Predictions of a model fitted to DFT for materials that may not exist (not simulated directly)

ML-r²SCAN run on Au3CuZn2Mg4 [Pbcn] finished: plasma frequency ω_p = 6.55 eV
ML-r²SCAN+rVV10 run on ZrMnGe [P4/nmm] finished: plasma frequency ω_p = 2.13 eV
ML-r²SCAN run on Rh3Sn6CrAlTa [Pmc2_1] finished: plasma frequency ω_p = 2.55 eV
ML-r²SCAN+rVV10 run on Nb6Sb3Te11 [R3m] finished: plasma frequency ω_p = 1.19 eV
ML-r²SCAN run on W2Mo9Ga4Ta4U2 [P4/mbm] finished: plasma frequency ω_p = 2.44 eV
ML-r²SCAN run on Ga3Co2Y3 [Cmcm] finished: plasma frequency ω_p = 2.07 eV
ML-r²SCAN run on WVNb6 [Amm2] finished: plasma frequency ω_p = 5.00 eV
ML-r²SCAN run on Au6ScSr5 [Immm] finished: plasma frequency ω_p = 4.59 eV
ML-r²SCAN run on Sn35Zn5La21Sr3 [Cmcm] finished: plasma frequency ω_p = 1.77 eV
an ML model of the bands' velocities (r²SCAN, with PBEsol's spin-orbit correction) run on NaVSnC [P-3m1] finished: unscreened plasma frequency ω_p from the r²SCAN functional = 4.29 eV
ML-r²SCAN run on Nb3Sc3Ge8C2 [P-43m] finished: plasma frequency ω_p = 2.61 eV
ML-r²SCAN+rVV10 run on Bi2PdCaBa2 [P-6m2] finished: plasma frequency ω_p = 0.39 eV
ML-r²SCAN+U run on NiSrEuO4 [I4mm] finished: plasma frequency ω_p = 1.84 eV
ML-r²SCAN, from the Fermi surface run on Be12Ti7BaB4 [Fm-3c] finished: average plasma frequency = 2.04 eV
ML-r²SCAN run on ZnFe8 [I4/mmm] finished: plasma frequency ω_p = 5.42 eV
ML-r²SCAN run on Zn2Cu2Mg [C2/m] finished: plasma frequency ω_p = 8.04 eV
ML-r²SCAN+rVV10 run on Hf3Sc4S2 [C2/m] finished: plasma frequency ω_p = 2.19 eV
ML-r²SCAN run on Ca2Cu5Mg4 [Fmmm] finished: plasma frequency ω_p = 4.95 eV
ML-r²SCAN run on Sn9Zn3Li4Na2 [P-42m] finished: plasma frequency ω_p = 2.86 eV
ML-r²SCAN run on CaTaIr2Al [I-4m2] finished: plasma frequency ω_p = 3.51 eV
ML-r²SCAN run on GaRhGe2 [Cmcm] finished: plasma frequency ω_p = 3.62 eV
ML-r²SCAN run on Y21In4AgRh4 [Pmc21] finished: plasma frequency ω_p = 1.25 eV
ML-r²SCAN+rVV10 run on TlCe7Se2S7 [C2/m] finished: plasma frequency ω_p = 1.21 eV
ML-r²SCAN run on Ti8C3N2 [R-3m] finished: plasma frequency ω_p = 2.61 eV